Machine-learning estimates, not calculations

Q: What does ML-r2SCAN+rVV10 give for Pm-3m ZrRu(110) on P4/nmm TmOI(001) (remark: this method failed a lab check: work of separation)?
A: The separation work is 1 J/m^2.

Q: What does ML-r2SCAN+rVV10 give for Pm-3m MgPd(110) on Fm-3m YSb(100)?
A: The separation work is 1.5 J/m^2.

Task: estimate the ML-r2SCAN+rVV10 result for SrRuO3(100) on SrN2O6(110) (remark: this method failed a lab check: work of separation).
Answer: separation work 1.2 J/m^2

Q: What does ML-r2SCAN+rVV10 give for I4/mcm Ta2Ni(110) on R-3m RbTbSe2(0001) (remark: this method failed a lab check: work of separation)?
A: The separation work is 0.5 J/m^2.

Task: estimate the ML-r2SCAN+rVV10 result for AlTi4N3(0001) on SiC(111)B [F-43m] (remark: this method failed a lab check: work of separation).
Answer: separation work 6.2 J/m^2

Task: estimate the ML-r2SCAN+rVV10 result for ScPd3(110) on SiO2(100) [P4_12_12] (remark: this method failed a lab check: work of separation).
Answer: separation work 2.6 J/m^2

Task: estimate the ML-r2SCAN+rVV10 result for Ir2P(110) on HoS(100).
Answer: separation work 2.5 J/m^2

Task: estimate the ML-r2SCAN+rVV10 result for TaGe2(0001) on AlPO4(0001) (remark: this method failed a lab check: work of separation).
Answer: separation work 1.8 J/m^2

Q: What does ML-r2SCAN+rVV10 give for Fm-3m NbC(100) on P21/m MoTe2(001)?
A: The separation work is 0.8 J/m^2.

Task: estimate the ML-r2SCAN+rVV10 result for Au(100) on CaTi2O4(010).
Answer: separation work 2.1 J/m^2

Task: estimate the ML-r2SCAN+rVV10 result for I41/amd YSi2(001) on Pnma BaCu2S2(100) (remark: this method failed a lab check: work of separation).
Answer: separation work 2 J/m^2

Task: estimate the ML-r2SCAN+rVV10 result for cubic La(111) on LiGa(111).
Answer: separation work 1.5 J/m^2

Q: What does ML-r2SCAN+rVV10 give for Cmcm YGe3(010) on P42/mnm SnO2(100) (remark: this method failed a lab check: work of separation)?
A: The separation work is 2.8 J/m^2.

Q: What does ML-r2SCAN+rVV10 give for P63/mmc Zr2InN(0001) on Pnma SrIn2O4(001) (remark: this method failed a lab check: work of separation)?
A: The separation work is 3.8 J/m^2.

Q: What does ML-r2SCAN+rVV10 give for CaSe(100) on AlInAs2(001) [zincblende (100)]?
A: The separation work is 0.8 J/m^2.

Q: What does ML-r2SCAN+rVV10 give for RhTe(10-10) on Sr2SnS4(010) (remark: this method failed a lab check: work of separation)?
A: The separation work is 0.6 J/m^2.

Task: estimate the ML-r2SCAN+rVV10 result for LiPd(10-10) on Cu3Sn(021).
Answer: separation work 3 J/m^2

Task: estimate the ML-r2SCAN+rVV10 result for Pd(111) on Ni2Si(100) (Co2Si structure) (remark: this method has passed no lab check, and failed one on pairs that react).
Answer: ideal work of separation (W_sep) 4 J/m^2

Q: What does ML-r2SCAN+rVV10 give for Fe(110) on ZrPtGe(001)?
A: The separation work is 3.7 J/m^2.

Task: estimate the ML-r2SCAN+rVV10 result for ScGe2(010) on WN(10-12).
Answer: separation work 3.8 J/m^2

Task: estimate the ML-r2SCAN+rVV10 result for Nb5Se4(110) on SrGa4(103).
Answer: separation work 1 J/m^2

Q: What does ML-r2SCAN+rVV10 give for ZrTe2(0001) on Ta(111)?
A: The separation work is 1.8 J/m^2.

Task: estimate the ML-r2SCAN+rVV10 result for Yb(100) on TaSi2(10-11).
Answer: separation work 2.4 J/m^2

Task: estimate the ML-r2SCAN+rVV10 result for Sr2Sn(001) on ZnGeAs2(110).
Answer: separation work 1.3 J/m^2

Q: What does ML-r2SCAN+rVV10 give for monoclinic BiVO4(010) on Nd2O3(01-11)?
A: The separation work is 1.4 J/m^2.

Q: What does ML-r2SCAN+rVV10 give for Nb3Sn(110) on ZrRu(110)?
A: The separation work is 4 J/m^2.

Task: estimate the ML-r2SCAN+rVV10 result for ZrB2(0001) on rhombohedral MoS2(0001) (remark: this method failed a lab check: work of separation).
Answer: separation work 2.9 J/m^2

Task: estimate the ML-r2SCAN+rVV10 result for Mg(0001) on HfGeO4(112) (scheelite structure) (remark: this method failed a lab check: a work of adhesion's change between two substrates).
Answer: ideal work of separation (W_sep) 2.1 J/m^2

Q: What does ML-r2SCAN+rVV10 give for NiTe2(0001) on ZrTe2(0001)?
A: The separation work is 0.4 J/m^2.

Task: estimate the ML-r2SCAN+rVV10 result for Hf2Si(001) on AuZn(110).
Answer: separation work 3.7 J/m^2

Task: estimate the ML-r2SCAN+rVV10 result for Ca(110) on Ti2AlC(0001).
Answer: separation work 1.9 J/m^2

Task: estimate the ML-r2SCAN+rVV10 result for CoGe(110) on TbN(100) (remark: this method failed a lab check: work of separation).
Answer: separation work 1.9 J/m^2